Surrogate-model predictions

Calculations on Im3̄m V(110)/R3̄m Sr₃V₂O₈(0001) with surrogate r2SCAN+rVV10 (remark: this method failed a lab check: work of separation) yield an ideal work of separation of 1.34 J m⁻².
Calculations on Y(0001) on top of AlF₃(101̄0) (rhombohedral trifluoride type) with surrogate r2SCAN+rVV10 (remark: this method failed a lab check: a work of adhesion's change between two substrates) yield an ideal work of separation of 1.83 J m⁻².
Calculations on Im3̄m Mo(100)/Pmmn CuTe(001) with surrogate r2SCAN+rVV10 yield an ideal work of separation of 2.31 J m⁻².
Calculations on Zn(0001) on top of NaCl(110) (rock salt type) with surrogate r2SCAN+rVV10 (remark: this method failed a lab check: a work of adhesion's change between two substrates) yield an ideal work of separation of 0.4 J m⁻².
With surrogate r2SCAN+rVV10, we obtain for Fm-3m Pd(100) on P21/c ZrO2(110) (remark: this method failed a lab check: work of separation) an ideal work of separation of 1.44 J m⁻².
Calculations on Pm3̄m YZn(110)/P6₃/mmc Ti₃Al(101̄0) with surrogate r2SCAN+rVV10 yield an ideal work of separation of 2.95 J m⁻².
Calculations on Tl(0001) on TaN(001) (rock salt structure) with surrogate r2SCAN+rVV10 (remark: this method has passed no lab check, and failed one on pairs that react) yield an ideal work of separation of 1.15 J m⁻².
With surrogate r2SCAN+rVV10, we obtain for I4/mmm WSi₂(001)/Fm3̄m Al(111) an ideal work of separation of 2.43 J m⁻².